compound, space group, system, method, remark, result
a-Se81Ga13Ge6, -, -, ML-HSE, a learned potential made the glass, estimated gap without tail states 1.97 eV
(331)-oriented AuZnBi surface, #216, -, ML-r²SCAN, -, surface energy 0.46 J/m2
Nb2C(0001)/K(110) interface, -, -, ML-r2SCAN+rVV10, this method failed a lab check, work of separation (WoS) 1.13 J/m2
Mg2Pd, #166, "Mg diffusing interstitially, path: the easiest", ML-r2SCAN+rVV10 on a learned potential's paths, -, migration barrier 0.35 eV
SrWSiN4, Pca21, W vacancy, ML-r2SCAN with HSE06 band edges, further charges may be stable, (0/1−) level relative to the valence band maximum 2.82 eV
GaSbS4, P21/c, -, ML-HSE, -, estimated band gap 1.75 eV
BeCuTe2O8, Cc, -, ML-r2SCAN+U, -, optical permittivity ε_opt 4.28
La6FeSe3N3F7, #2, -, ML-r²SCAN, without LO-TO splitting, ω_max(Γ) 653 cm^-1